Estimates, from a fitted model

# ML-estimated highest phonon frequency [meV]
Ba0.34Sr0.66MoO4 [I41/a] | 110
CaInO₃ | 79.7
Sr₂NaBr₆C₁₂O₉ | 245
Na₂CuW₂O₈ | 118
Bi₅Gd₃O₁₂ | 79.6
NdB₂N | 151
Lu2TlC | 56.0
YbGe₃ | 28.2
TlNbGe₃O₉ | 122
MoK₂F₆ [P3̄m1, No. 164] | 76.6
Zn₀.₈₂Mg₀.₁₈Ga₂O₄ | 89.5
Rb3Te2Br7 | 24.8
Cr₂Li₂O₇ | 124
MnYb₂S₄ | 40.5
Ta₃Ba₄O₁₀ [I4/mmm, No. 139] | 78.2
ordered Ta₁.₅Nb₀.₅S₃ [P6₃22, No. 182] | 53.3
AuMnO₂ [P6̄m2, No. 187] | 85.5
K₀.₉₈Ca₀.₀₅FeMn₀.₀₂Zn₀.₀₁S₁.₉₅ | 50.5
ErSi₂ | 50.3
Er₂MgTe₄ | 25.8
SbH₃ | 327
AgGeN | 98.0
Ba₂NF | 42.3
Rb12Na4Si3Te14 | 45.7